To the reader: each result here is what a machine-learned model estimates the named functional would give, not a calculation or measurement. Some random noise has been added.

Using estimated r2SCAN+rVV10, we find that the relaxed separation work (lower of the values for leaving the impurity on the film or on the substrate) for a film of NiAl(110) on N-terminated ε-TaN-structured TaN(11-21) with a sheet density of 7.1e14 silicon atoms per cm² at the interface (remark: this method has passed no lab check, and failed one on pairs that react) is 3.0 J m⁻².
With exchange and correlation described by estimated hybrid DFT (HSE06), the neutral-interstitial binding energy for the dopant-decorated vacancy Sn2V in Si-I after capturing carbon at an interstitial site is 4.9 eV.
Turning to the Cu(001)/SnO2(110) interface with carbon at 10.5 atoms per nm² (remark: this method failed a lab check: a work of adhesion's change between two substrates), the estimated r2SCAN+rVV10 work of adhesion (energy per area to part the interface into relaxed surfaces, leaving the impurity where the energy is lower) amounts to 0.48 J m⁻².
Note that the estimated hybrid DFT (HSE06) binding energy of the complex (neutral defects, positive = bound) for a pair made of vanadium incorporated on the Mo sublattice and Bi incorporated on the S sublattice in 2H-molybdenum(IV) sulfide is 0.8 eV.
This section concerns the vacancy-dopant cluster SbV in Ge after capturing nickel at an interstitial site (remark: all defects neutral), whose incremental interstitial binding energy in estimated hybrid DFT (HSE06) is 3.02 eV.
The estimated DFT (r2SCAN) relaxed film-substrate work of separation for the CuPd(110)-on-Mo2N(001) interface carrying sulfur impurities at 4.2e14 cm⁻² (remark: not checked against measurements) is 1.49 J m⁻².
At the estimated hybrid DFT (HSE06) level, the pairing energy for neutral pair from neutral constituents (energy cost of separating the pair) for substitutional cadmium paired with substitutional lanthanum in α-Ge is 1.47 eV.
Question: For As on O's site next to interstitial W in β-Ga2O3 (C2/m), what is the binding energy (positive if they attract) (between neutral defects) in estimated hybrid DFT (HSE06)? Answer: 2.49 eV.
For Ga(010) in contact with rutile-structured TiO2(110) across an interface containing 13.1 atoms/nm² of oxygen (remark: not checked against measurements), the impurity-modified work of separation expected from estimated DFT (r2SCAN) is 1.5 J m⁻².
Using estimated hybrid DFT (HSE06), we find that the trapping energy (energy released when the neutral cluster binds one more neutral interstitial) for α-Ge containing one niobium atom in an interstitial position attached to a dopant-vacancy complex of composition AlV is 2.33 eV.
